Approximate values: calculated results with some random noise added.

If you need the migration energy (Em) for three-dimensional transport for Cl migration by the vacancy mechanism in SrTiO3 (I4/mcm, tetragonal, on O's site, paired with a vacancy of O, charge +3) (remark: The guest and the vacancy have formal charges of one sign, so they may repel, and be kept together only by the definition), approximate r2SCAN gives 0.6 eV.
Approximate HSE06 | As interstitial migration in zircon-type HfSiO4 (q = -1) | Em along [0 0 1] | about 0.6 eV
Note on Na interstitial migration in garnet Al5Y3O12 (q = +1): Em along [1 -1 1] with approximate HSE06 is 0.12 eV.
The approximate r2SCAN functional places the migration barrier in the (1 1 1) plane for C interstitial migration in fluorite-type CaF2 (q = -2, unpaired electrons: 2) (remark: In r2SCAN a form with the displaced host atom further from the guest, or the host further rearranged, lies up to 0.3 eV below the lowest compact form) at about 0.5 eV.
The entry for W interstitial migration in ZnSe (q = +3, unpaired electrons: 3) records the approximate r2SCAN migration energy (Em) for three-dimensional transport as about 0.82 eV.
Applied to He interstitial migration in AlAs (q = 0), approximate r2SCAN gives the migration energy (Em) for three-dimensional transport as about 0.87 eV.
Property: migration energy (Em) for three-dimensional transport; system: Mg interstitial migration in anatase TiO2 (q = +2); approximate r2SCAN value: about 0.5 eV.
Method: approximate r2SCAN; property: migration energy (Em) for three-dimensional transport; structure: Cl migration by the vacancy mechanism in CdTe (F-43m, zinc-blende, on Te's site, paired with a vacancy of Te, charge +1) (remark: The lowest form's or the saddle's largest moves, in the smaller cell and then in HSE06, add up to over 0.8 Å, so HSE06's value is less sure); value: about 1.41 eV.
Estimated migration barrier in the (0 0 1) plane for B interstitial migration in rhombohedral YOF (q = +3) (remark: In r2SCAN a form with the displaced host atom further from the guest, or the host further rearranged, lies up to 0.2 eV below the lowest compact form; In r2SCAN the search met a form with two or more host atoms on other elements' sites, 1.2 eV under the path's top) (approximate HSE06): about 0.84 eV.
The approximate HSE06 number for the Em along [0 0 1] of Zn interstitial migration in α-quartz SiO2 (q = +2) is about 0.1 eV.
Turning to vanadium migration by the interstitial mechanism in SiC (P63mc, 4H, charge 0, unpaired electrons: 1) (remark: The lowest form's or the saddle's largest moves, in the smaller cell and then in HSE06, add up to over 0.8 Å, so HSE06's value is less sure), the approximate HSE06 migration barrier in the (0 0 1) plane amounts to 2.92 eV.
Using approximate HSE06, we find that the Em along [0 0 1] for Sb interstitial migration in orthorhombic Si2N2O (q = +1) is about 1.30 eV.
